ML estimates for known or invented materials (not calculations).

We ran ML-r2SCAN+rVV10 on the Zr2PTe2 homobilayer (remark: this method failed a lab check) and found that its interfacial work of separation is 0.361 J/m2.
We ran ML-r2SCAN+rVV10 on the SnN4O12 homobilayer (remark: this method failed a lab check) and found that its interfacial work of separation is 0.230 J/m2.
We ran ML-r2SCAN+rVV10 on the Nb2PdSe6 homobilayer (remark: this method failed a lab check) and found that its interfacial work of separation is 0.355 J/m2.
When bilayer CrSe3 is calculated with ML-r2SCAN+rVV10 (remark: this method failed a lab check), the interfacial work of separation is 0.367 J/m2.
We ran ML-r2SCAN+rVV10 on the SiP2S6 homobilayer (remark: this method failed a lab check) and found that its interfacial work of separation is 0.259 J/m2.
We ran ML-r2SCAN+rVV10 on the TaReI4 homobilayer (remark: this method failed a lab check) and found that its interfacial work of separation is 0.248 J/m2.
When the YCI homobilayer is calculated with ML-r2SCAN+rVV10 (remark: this method failed a lab check), the interfacial work of separation is 0.238 J/m2.
We ran ML-r2SCAN+rVV10 on the Lu2AuSe4 homobilayer (remark: this method failed a lab check) and found that its interfacial work of separation is 0.346 J/m2.